compound & symmetry & case & method & remark & (+1/0) donor level above the valence band [eV] \\
\hline
NdPS & Pnma & F on S's site & ML-DFT-HSE06 & further charges may be stable; 4f levels left out & 0.73 \\
Hf3Ni4Bi4 & I-42m & Te on Bi's site & ML-r²SCAN with HSE06 band edges & further charges may be stable & 0.52 \\
weberite Ca$_{2}$Sb$_{2}$O$_{7}$ & - & promethium atom occupying a calcium lattice site & ML-r²SCAN with HSE06 band edges & further charges may be stable; 4f levels left out & 3.74 \\
GeS$_{2}$ & I$\bar{4}$2d & arsenic atom occupying a germanium lattice site & ML-r²SCAN with HSE06 band edges & further charges may be stable & 1.81 \\
magnesium cadmium oxide Mg$_{5}$CdO$_{6}$ & C2/m & copper atom occupying a magnesium lattice site & ML-r²SCAN with HSE06 band edges & further charges may be stable & 1.21 \\
CuScSe2 & P3m1 & F on Se's site & ML-r²SCAN+rVV10 with HSE06 band edges & further charges may be stable & 1.45 \\
indium telluride In$_{2}$Te$_{3}$ & I4$_{1}$md & tin atom occupying an indium lattice site & ML-r²SCAN+rVV10 with HSE06 band edges & further charges may be stable & 0.96 \\
MgBeSi$_{2}$P$_{4}$ & I$\bar{4}$ & iron atom occupying a magnesium lattice site & ML-DFT-HSE06 & further charges may be stable & 0.31 \\
PbZnTe2O7 & Ama2 & Te vacancy & ML-DD-RSH-CAM & further charges may be stable & 1.80 \\
BaMg2P2 & P-3m1 & La on Ba's site & ML-r²SCAN+rVV10 with HSE06 band edges & further charges may be stable & 1.75 \\
C & Fd$\bar{3}$m & substitutional selenium & ML-DFT-r2SCAN & further charges may be stable & 3.26 \\
ZnGeO$_{3}$ & R$\bar{3}$ & lithium atom occupying a zinc lattice site & ML-DD-RSH-CAM & further charges may be stable & 1.36 \\
calcium zirconium nitride CaZrN$_{2}$ & R$\bar{3}$m & zirconium antisite on the calcium site & ML-DD-RSH-CAM & further charges may be stable & 1.58 \\
NiZn7O8 & P3m1 & interstitial H & ML-r²SCAN with HSE06 band edges & further charges may be stable & 2.22 \\
samarium telluride Sm$_{2}$Te$_{3}$ & R$\bar{3}$m & antimony atom occupying a tellurium lattice site & ML-DFT-HSE06 & further charges may be stable; 4f levels left out & 0.25 \\
FeAs2 & Pa-3 & As vacancy & ML-DD-RSH-CAM & further charges may be stable & 0.50 \\
NiTiO3 & R3c & Al on Ni's site & ML-r²SCAN with HSE06 band edges & further charges may be stable & 3.51 \\
gallium aluminum nitride GaAlN$_{2}$ & P3m1 & sulfur atom occupying a nitrogen lattice site & ML-r²SCAN with HSE06 band edges & further charges may be stable & 4.13 \\
barium titanium oxide BaTiO$_{3}$ & Pm$\bar{3}$m & titanium self-interstitial & ML-r²SCAN with HSE06 band edges & further charges may be stable & 3.17 \\
indium iron oxide In$_{3}$FeO$_{6}$ & R$\bar{3}$ & interstitial hydrogen atom & ML-r²SCAN with HSE06 band edges & further charges may be stable & 2.97 \\
BaSr$_{2}$C$_{2}$O$_{6}$F$_{2}$ & P4$_{2}$/mnm & oxygen vacancy & ML-DD-RSH-CAM & further charges may be stable & 4.70 \\
lithium molybdenum oxide Li$_{2}$Mo$_{2}$O$_{7}$ & P$\bar{1}$ & lithium vacancy & ML-DFT-HSE06 & further charges may be stable & 1.04 \\
PbMgCdF6 & P-31c & F on Pb's site & ML-r²SCAN with HSE06 band edges & further charges may be stable & 0.76 \\
silver mercury indium sulfide AgHg$_{2}$InS$_{4}$ & I$\bar{4}$2m & indium antisite on the mercury site & ML-r²SCAN with HSE06 band edges & further charges may be stable & 0.86 \\